Approximate values from a learned model for materials that may not exist (not calculations)

With ML-DFT-r2SCAN, we obtain for Sr6SiIn in I4/mmm a spectral position of the reflectivity minimum of 437 nm. With ML-DFT-r2SCAN, we obtain for Ba3Au11 in #71 a spectral position of the reflectivity minimum of 452 nm. Calculations on BaCaZn2Ge in #119 with ML-DFT-r2SCAN yield a spectral position of the reflectivity minimum of 480 nm. Calculations on Y4Cu3 in #139 with ML-DFT-r2SCAN yield a spectral position of the reflectivity minimum of 459 nm. Calculations on Sc4Rh2In in #63 with ML-DFT-r2SCAN yield a spectral position of the reflectivity minimum of 506 nm. Calculations on In6RhSc2 in P-3m1 with ML-DFT-r2SCAN yield a spectral position of the reflectivity minimum of 472 nm. With ML-DFT-r2SCAN, we obtain for LaScZn13InRu in P3m1 a spectral position of the reflectivity minimum of 557 nm. Calculations on SrIn2Cu2 in #139 with ML-DFT-r2SCAN yield a spectral position of the reflectivity minimum of 447 nm. Calculations on Ca4InSnB2 in #38 with ML-r2SCAN+rVV10 yield a spectral position of the reflectivity minimum of 470 nm. Calculations on Eu2Zr4Al5In2Ni2 in #166 with ML-DFT-r2SCAN yield a spectral position of the reflectivity minimum of 537 nm. With ML-DFT-r2SCAN, we obtain for HfIrSb in #62 a spectral position of the reflectivity minimum of 526 nm. Calculations on Y3Rh3SbSn2 in #38 with ML-DFT-r2SCAN yield a spectral position of the reflectivity minimum of 589 nm. With ML-DFT-r2SCAN, we obtain for V3W2Rh in #123 a spectral position of the reflectivity minimum of 401 nm. Calculations on ScCoSn in #129 with ML-DFT-r2SCAN yield a spectral position of the reflectivity minimum of 521 nm. With ML-DFT-r2SCAN, we obtain for HfNb2O5 in Immm a spectral position of the reflectivity minimum of 450 nm. With ML-DFT-r2SCAN, we obtain for ScCoPd3 in #62 a spectral position of the reflectivity minimum of 550 nm.